A fitted model's guesses for known or invented materials

Ta2Rh6Pt in P3_121 by ML-DFT-r2SCAN => lowest volume plasmon energy Ep 10.6 eV
Sc2MgMn in P4/mmm by ML-DFT-r2SCAN => lowest volume plasmon energy Ep 12.6 eV
Zr3Mg3In8 in Immm by ML-DFT-r2SCAN => lowest volume plasmon energy Ep 12.8 eV
YTi6Fe2As9 in Pmmm by ML-DFT-r2SCAN => lowest volume plasmon energy Ep 19.2 eV
Y6SbP2S3 in C2/m by ML-DFT-r2SCAN => lowest volume plasmon energy Ep 4.0 eV
AlTcIrW2 in P-1 by ML-DFT-r2SCAN => lowest volume plasmon energy Ep 21.1 eV
Ba6La7Co2Ag3C3N4 in P-3m1 by ML-r²SCAN+rVV10 => lowest volume plasmon energy Ep 9.5 eV
LaRhAuZn in R3m by ML-DFT-r2SCAN => lowest volume plasmon energy Ep 11.1 eV
YSc3Zn3Pt6 in P-1 by ML-DFT-r2SCAN => lowest volume plasmon energy Ep 12.4 eV
La8Bi3Te6P4Se3 in P1 by ML-r²SCAN+rVV10 => lowest volume plasmon energy Ep 11.8 eV
ZrScInN in P-3m1 by ML-DFT-r2SCAN => lowest volume plasmon energy Ep 13.6 eV
SrMgZn in P6_3/mmc by ML-DFT-r2SCAN => lowest volume plasmon energy Ep 9.6 eV
Gd3CdO in Pm-3m by ML-DFT-r2SCAN => lowest volume plasmon energy Ep 9.9 eV
CoNi4Zn2Si8 in I4/m by ML-DFT-r2SCAN => lowest volume plasmon energy Ep 19.6 eV
Zr5GeAs3 in P6_3/mcm by ML-DFT-r2SCAN => lowest volume plasmon energy Ep 18.8 eV
YAlSi in P-62m by ML-DFT-r2SCAN => lowest volume plasmon energy Ep 15.6 eV
Ta2MoFe in Fm-3m by ML-DFT-r2SCAN => lowest volume plasmon energy Ep 18.8 eV
Sr2Pd2Ge in C2/c by ML-DFT-r2SCAN => lowest volume plasmon energy Ep 10.7 eV
SrCu2Al3 in C2/m by ML-DFT-r2SCAN => lowest volume plasmon energy Ep 13.2 eV
BaMg4Ga2 in Cmmm by ML-DFT-r2SCAN => lowest volume plasmon energy Ep 10.9 eV
LaV21Ga3Bi3Ir12 in P-6m2 by ML-DFT-r2SCAN => lowest volume plasmon energy Ep 16.3 eV
Ag5SiSe2 in I4/mmm by ML-r²SCAN+rVV10 => lowest volume plasmon energy Ep 12.3 eV
Sr2N6Sb3 in R-3c by ML-DFT-r2SCAN => lowest volume plasmon energy Ep 3.2 eV
LaCoPdGa2 in P4/nmm by ML-DFT-r2SCAN => lowest volume plasmon energy Ep 13.1 eV
Tm3Al in Pm-3m by ML-DFT-r2SCAN => lowest volume plasmon energy Ep 13.2 eV
YCu6O8Br in Fm-3m by ML-DFT-r2SCAN => lowest volume plasmon energy Ep 10.8 eV
Ba2Pt6SnPb in C2/m by ML-DFT-r2SCAN => lowest volume plasmon energy Ep 10.8 eV
VInBi3Pb in P1 by ML-DFT-r2SCAN => lowest volume plasmon energy Ep 13.5 eV
ordered Ca2Al0.25In1.75Pd3 in R-3m by ML-DFT-r2SCAN => lowest volume plasmon energy Ep 10.8 eV
Hf2ZrSiAs2Ir3 in Cmme by ML-DFT-r2SCAN => lowest volume plasmon energy Ep 20.7 eV
Ga3NiCr3Si2 in P-62m by ML-DFT-r2SCAN => lowest volume plasmon energy Ep 17.9 eV
SrNiAl in P-6m2 by ML-DFT-r2SCAN => lowest volume plasmon energy Ep 9.2 eV